Surrogate-model predictions

| crystal | method | remark | result |
|---|---|---|---|
| orthorhombic K2S3(110) covered by B2 YAg(100) | ML-predicted r2SCAN+rVV10 | this method failed a lab check: work of separation | work of separation per unit area 3.6 J/m2 |
| fcc Pb(111) covered by orthorhombic Fe3C(010) | ML-predicted r2SCAN+rVV10 | - | work of separation per unit area 2.1 J/m2 |
| cubic GaSb(110) covered by hexagonal Co(10-10) | ML-predicted r2SCAN+rVV10 | this method failed a lab check: work of separation | work of separation per unit area 2.1 J/m2 |
| Fm-3m Pd(110) on Cmcm Hf3AlN(010) | ML-predicted r2SCAN+rVV10 | - | work of separation per unit area 5.4 J/m2 |
| TiAl(101)/Nb-terminated NbB2(0001) | ML-predicted r2SCAN+rVV10 | this method has passed no lab check, and failed one on pairs that react | interface separation energy 4.5 J/m2 |
| hexagonal Mg(10-10) covered by 1T-PtTe2(0001) | ML-predicted r2SCAN+rVV10 | - | work of separation per unit area 0.9 J/m2 |
| hexagonal BN(0001) covered by tetragonal Hf2Ge(101) | ML-predicted r2SCAN+rVV10 | this method failed a lab check: work of separation | work of separation per unit area 0.4 J/m2 |
| L12 VRh3(100) covered by fcc Au(100) | ML-predicted r2SCAN+rVV10 | - | work of separation per unit area 3.9 J/m2 |
| wurtzite CuI(11-20) covered by hexagonal Ru7B3(10-10) | ML-predicted r2SCAN+rVV10 | this method failed a lab check: work of separation | work of separation per unit area 1.6 J/m2 |
| α-Pt2Si(112) covered by rhombohedral Zr3O(10-11) | ML-predicted r2SCAN+rVV10 | - | work of separation per unit area 3.9 J/m2 |
| P42/mnm IrO2(110) on Fm-3m Rb2SnCl6(100) | ML-predicted r2SCAN+rVV10 | this method failed a lab check: work of separation | work of separation per unit area 0.6 J/m2 |
| hexagonal Nd(0001) covered by cubic LaMg2(111) | ML-predicted r2SCAN+rVV10 | - | work of separation per unit area 1.7 J/m2 |
| cubic TiPtGe(110) covered by zircon-type ZrSiO4(100) | ML-predicted r2SCAN+rVV10 | - | work of separation per unit area 1.9 J/m2 |
| P63/mcm Ti5Si3(0001) on Pnma CaH2(100) | ML-predicted r2SCAN+rVV10 | this method failed a lab check: work of separation | work of separation per unit area 1.9 J/m2 |
| α-Ta(110) covered by cubic YZn(110) | ML-predicted r2SCAN+rVV10 | - | work of separation per unit area 3.2 J/m2 |
| B2 TiRe(110) covered by tetragonal ZrH2(101) | ML-predicted r2SCAN+rVV10 | - | work of separation per unit area 3.5 J/m2 |
| monoclinic Ta2O5(100) covered by TaN(11-20) [P-6m2] | ML-predicted r2SCAN+rVV10 | this method failed a lab check: work of separation | work of separation per unit area 2.9 J/m2 |
| Ru(0001)/ScPO4(100) | ML-predicted r2SCAN+rVV10 | this method failed a lab check: a work of adhesion's change between two substrates | interface separation energy 0.8 J/m2 |
| cubic Cu3Au(100) covered by L12 VRh3(100) | ML-predicted r2SCAN+rVV10 | - | work of separation per unit area 5.1 J/m2 |
| α-Ti3SiC2(0001) covered by orthorhombic PtSi(011) | ML-predicted r2SCAN+rVV10 | - | work of separation per unit area 4.1 J/m2 |
| Al3Sc(111)/TaN-terminated Ta2N(10−11) | ML-predicted r2SCAN+rVV10 | this method has passed no lab check, and failed one on pairs that react | interface separation energy 2.5 J/m2 |
| rhombohedral Al6Ge5(10-11) covered by tetragonal MnIr(112) | ML-predicted r2SCAN+rVV10 | this method failed a lab check: work of separation | work of separation per unit area 3.3 J/m2 |
| B1 KI(110) covered by hexagonal NbAu2(11-20) | ML-predicted r2SCAN+rVV10 | this method failed a lab check: work of separation | work of separation per unit area 0.7 J/m2 |
| Im-3m Li(100) on R-3 ZnTiO3(10-14) | ML-predicted r2SCAN+rVV10 | this method failed a lab check: work of separation | work of separation per unit area 1.7 J/m2 |
| TiO2(101) [I4_1/amd] covered by rock-salt InTe(110) | ML-predicted r2SCAN+rVV10 | this method failed a lab check: work of separation | work of separation per unit area 0.4 J/m2 |
| cubic CuI(100) covered by α2-Ti3Al(10-10) | ML-predicted r2SCAN+rVV10 | this method failed a lab check: work of separation | work of separation per unit area 1.7 J/m2 |
| hexagonal Re(0001) covered by orthorhombic RuB2(100) | ML-predicted r2SCAN+rVV10 | - | work of separation per unit area 4.9 J/m2 |
| cubic CaF2(110) covered by orthorhombic Nb3B4(001) | ML-predicted r2SCAN+rVV10 | this method failed a lab check: work of separation | work of separation per unit area 0.9 J/m2 |
| cubic RbGeI3(100) covered by orthorhombic Sb2S3(100) | ML-predicted r2SCAN+rVV10 | - | work of separation per unit area 0.3 J/m2 |
| cubic AcH2(111) covered by cubic ZrRh3(111) | ML-predicted r2SCAN+rVV10 | - | work of separation per unit area 2.6 J/m2 |
| Pnnm PtGe2(110) on I4/mmm ZrAl3(001) | ML-predicted r2SCAN+rVV10 | - | work of separation per unit area 2.1 J/m2 |
| AgMg(110) on Y2SiO5(001) (X2 oxyorthosilicate structure) | ML-predicted r2SCAN+rVV10 | this method failed a lab check: a work of adhesion's change between two substrates | interface separation energy 0.9 J/m2 |